amorphous Si$_{0.63}$Sc$_{0.27}$Ti$_{0.1}$O$_{1.09}$N$_{0.51}$; an ML model of a learned potential; density: 2.99 g/cm³
amorphous Ca$_{74}$Al$_{13}$Ti$_{13}$ (at.%); ML-DFT (r2SCAN) (remark: a learned potential made the glass); density: 2.05 g/cm³
CaLaGdMgO$_7$ [Cc]; ML-PBEsol+U; electronic permittivity: 4.31
a-Ti$_{0.7}$Si$_{0.3}$O$_{1.22}$N$_{0.52}$/GaN gate stack; ML-r²SCAN with hybrid band edges (remark: a learned potential made the glass; this method failed a lab check); electron barrier: 0.69 eV
Zn$_3$MnO$_4$ [I$\bar{4}$2m]; ML-r²SCAN+U (remark: without LO-TO splitting); top optical phonon: 522 cm⁻¹
La$_8$AgAu$_2$ [C2/m], (31$\bar{2}$) surface; ML-DFT (r2SCAN); work function: 2.98 eV
film of LaGaO$_3$(100) (Pnma) on Na$_2$O(110) (Fm$\bar{3}$m); ML-r²SCAN+rVV10 with HSE06 band edges; valence offset (film less substrate): -0.73 eV
K$_2$Mg$_3$O$_4$ [C2/c], evaluated at temperature T = 300 K; ML-DFT (r2SCAN); isotopically pure lattice thermal conductivity: 4.0 W/(m K)
Pt$_5$Cu$_6$Zn [Immm]; ML-DFT (r2SCAN); energy of formation: -0.23 eV per atom
Rb$_2$PaPu$_2$Se$_6$ [C2/m]; ML-hybrid DFT (HSE06); predicted band gap: 1.78 eV
RuIn$_2$ [Fddd], (010) surface; ML-DFT (r2SCAN); surface energy: 1.16 J/m²
Ru(CO)2(CN)2 [R-3m]; ML-hybrid DFT (HSE06); predicted band gap: 4.41 eV
β-AlIn$_{0.25}$Ga$_{0.75}$O$_3$/β-Al$_{0.75}$In$_{0.5}$Ga$_{0.75}$O$_3$ heterojunction on β-Al$_{0.75}$In$_{0.5}$Ga$_{0.75}$O$_3$($\bar{2}$01); an ML model of a dielectric-dependent hybrid with spin–orbit coupling (remark: this method failed a lab check); electron barrier from the first layer into the second: -0.29 eV
LaNi$_2$Al$_9$ [I4$_1$/amd]; ML-DFT (r2SCAN); plasma frequency: 3.42 eV
CaSn$_4$Se$_5$ [I4/mmm], (001) surface, from the bulk band edges; ML-r²SCAN+rVV10; ionization potential: 3.92 eV
amorphous Si55Ce45 oxide; ML-DFT (r2SCAN) (remark: a learned potential made the glass); formation energy: -2.79 eV/atom